Surrogate-model predictions

Pm-3m TmMg(100) on Pnma K2SO4(001) by surrogate r²SCAN+rVV10 (remark: this method failed a lab check: work of separation) => work of separation W_sep 0.5 J m⁻²
hexagonal HfB2(10-11)/cubic HfO2(111) by surrogate r²SCAN+rVV10 (remark: this method failed a lab check: work of separation) => work of separation W_sep 1.4 J m⁻²
hexagonal ZrNi3(10-10)/cubic LaH2(110) by surrogate r²SCAN+rVV10 => work of separation W_sep 2.1 J m⁻²
tetragonal Mo3B2(201)/cubic VN(100) by surrogate r²SCAN+rVV10 => work of separation W_sep 2.4 J m⁻²
cubic PbSe(100)/rock-salt NaH(100) by surrogate r²SCAN+rVV10 => work of separation W_sep 0.3 J m⁻²
monoclinic Ta2Te3(20-1)/hexagonal Pt2Ge(10-10) by surrogate r²SCAN+rVV10 => work of separation W_sep 1.1 J m⁻²
tetragonal HfH2(101)/hexagonal LaBr3(10-10) by surrogate r²SCAN+rVV10 (remark: this method failed a lab check: work of separation) => work of separation W_sep 0.4 J m⁻²
Pm-3m HoTl(100) on Pca21 PtGeSe(010) by surrogate r²SCAN+rVV10 (remark: this method failed a lab check: work of separation) => work of separation W_sep 2.7 J m⁻²
cubic NdSe(100)/C49 ZrSi2(001) by surrogate r²SCAN+rVV10 => work of separation W_sep 1.5 J m⁻²
tetragonal CdSnAs2(110)/rhombohedral GeTe(11-20) by surrogate r²SCAN+rVV10 => work of separation W_sep 0.8 J m⁻²
trigonal Tm2O2S(0001)/hexagonal ZnS(0001)A by surrogate r²SCAN+rVV10 => work of separation W_sep 1 J m⁻²
P6/mmm AlB2(0001) on P63/mmc Hf3Al3C5(0001) by surrogate r²SCAN+rVV10 => work of separation W_sep 3.1 J m⁻²
pyrite-type PdSb2(111)/fcc Pb(111) by surrogate r²SCAN+rVV10 => work of separation W_sep 1.7 J m⁻²
hexagonal ZrB2(10-11)/tetragonal FePt(001) by surrogate r²SCAN+rVV10 => work of separation W_sep 4.2 J m⁻²
cubic CaS(100)/half-Heusler VFeSb(110) by surrogate r²SCAN+rVV10 => work of separation W_sep 0.8 J m⁻²
cubic C(110)/tetragonal TlAlF4(001) by surrogate r²SCAN+rVV10 => work of separation W_sep 0.4 J m⁻²
hexagonal Nd(0001)/cubic HfRu(110) by surrogate r²SCAN+rVV10 => work of separation W_sep 3 J m⁻²
monoclinic BiVO4(010)/cubic Rb2TeCl6(100) by surrogate r²SCAN+rVV10 => work of separation W_sep 0.3 J m⁻²
Pm-3m CuAu3(111) on Fd-3m Si(110) by surrogate r²SCAN+rVV10 (remark: this method failed a lab check: work of separation) => work of separation W_sep 2.4 J m⁻²
cubic LuMg(100)/cubic KZnF3(100) by surrogate r²SCAN+rVV10 (remark: this method failed a lab check: work of separation) => work of separation W_sep 2.9 J m⁻²
tetragonal FePd(001)/tetragonal ZnGa2S4(100) by surrogate r²SCAN+rVV10 (remark: this method failed a lab check: work of separation) => work of separation W_sep 1.9 J m⁻²
tetragonal Ir3Si(001)/NiAs-type RhTe(10-10) by surrogate r²SCAN+rVV10 => work of separation W_sep 2.4 J m⁻²
Fd-3m ScNi2(100) on I4/mmm Ba2ZrS4(101) by surrogate r²SCAN+rVV10 (remark: this method failed a lab check: work of separation) => work of separation W_sep 1.5 J m⁻²
cubic Cs2TeBr6(100)/cubic MgS(100) by surrogate r²SCAN+rVV10 => work of separation W_sep 0.1 J m⁻²
CoAl(110) deposited on B-terminated ScB2(11−21) by surrogate r²SCAN+rVV10 (remark: this method has passed no lab check, and failed one on pairs that react) => work of separation W_sep 4.1 J m⁻²
hexagonal LaSeF(0001)/cubic Cs2PtCl6(111) by surrogate r²SCAN+rVV10 => work of separation W_sep 0.4 J m⁻²
cubic InP(110)/orthorhombic Sr2In2O5(100) by surrogate r²SCAN+rVV10 => work of separation W_sep 2.3 J m⁻²
orthorhombic SrNbO3(100)/perovskite CaSnO3(001) by surrogate r²SCAN+rVV10 (remark: this method failed a lab check: work of separation) => work of separation W_sep 3.1 J m⁻²
AlB2-type ThNi2(10-10)/tetragonal NbPd3(001) by surrogate r²SCAN+rVV10 => work of separation W_sep 4.5 J m⁻²
fcc Ni(110)/tetragonal TaO2(100) by surrogate r²SCAN+rVV10 => work of separation W_sep 2 J m⁻²
pyrite-type PdAs2(100)/trigonal SrMg2N2(0001) by surrogate r²SCAN+rVV10 (remark: this method failed a lab check: work of separation) => work of separation W_sep 1.2 J m⁻²
trigonal SrZn2P2(0001)/trigonal Ge2Sb2Te5(0001) by surrogate r²SCAN+rVV10 => work of separation W_sep 0.5 J m⁻²